Estimates from a network trained on simulations for possibly hypothetical materials:

Calculations on TlSr2N2F (100) in Pnma (from the bulk band edges) with ML-DFT-HSE06 yield an electron affinity χ of 2.31 eV.
Calculations on PdSrO2 (110) in Cmcm (from the bulk band edges) with ML-DFT-HSE06 yield an electron affinity χ of 1.52 eV.
Calculations on GaMg2PN4 (010) in Pmn21 (from the bulk band edges) with ML-DFT-HSE06 yield an electron affinity χ of 0.99 eV.
Calculations on Ca4Sb2Se (101) in I4/mmm (from the bulk band edges) with ML-r²SCAN+rVV10 yield an electron affinity χ of 2.18 eV.